Machine-learning estimates, not calculations

{"formula": "Ti₂AlN(0001) deposited on ThNiSn(110)", "xc": "estimated r²SCAN+rVV10", "remark": "this method failed a lab check: work of separation", "work of separation [J/m²]": 3.14}
{"formula": "Fm-3m Au(100) on Fm-3m PbF2(111)", "xc": "estimated r²SCAN+rVV10", "remark": "this method failed a lab check: work of separation", "work of separation [J/m²]": 0.54}
{"formula": "Pm-3m LaPb3(100) on P4/nmm CaHCl(001)", "xc": "estimated r²SCAN+rVV10", "remark": "this method failed a lab check: work of separation", "work of separation [J/m²]": 0.25}
{"formula": "β-W(100) deposited on NiSi₃P₄(102)", "xc": "estimated r²SCAN+rVV10", "remark": "this method failed a lab check: work of separation", "work of separation [J/m²]": 3.78}
{"formula": "Fd-3m HfW2(111) on P-6m2 ZrTe(10-10)", "xc": "estimated r²SCAN+rVV10", "work of separation [J/m²]": 2.39}
{"formula": "PtSe₂(0001) deposited on K₂Te(111)", "xc": "estimated r²SCAN+rVV10", "remark": "this method failed a lab check: work of separation", "work of separation [J/m²]": 0.27}
{"formula": "P4/mmm NbIr(101) on Pnma IrGe(001)", "xc": "estimated r²SCAN+rVV10", "work of separation [J/m²]": 3.42}
{"formula": "Ti₂AlC(0001) deposited on CoB(110)", "xc": "estimated r²SCAN+rVV10", "work of separation [J/m²]": 5.36}
{"formula": "HfO₂(010) (Pbca) deposited on triclinic HfZrO₄(001) [baddeleyite (001)]", "xc": "estimated r²SCAN+rVV10", "work of separation [J/m²]": 3.41}
{"formula": "NiAs(101̄0) deposited on MgB₂(101̄1)", "xc": "estimated r²SCAN+rVV10", "work of separation [J/m²]": 1.8}
{"formula": "I-42d AgGaTe2(101) on R-3m SnSb2Te4(0001)", "xc": "estimated r²SCAN+rVV10", "work of separation [J/m²]": 0.23}
{"formula": "SrSiO₃(111̄) deposited on K₂PtS₂(001)", "xc": "estimated r²SCAN+rVV10", "work of separation [J/m²]": 0.32}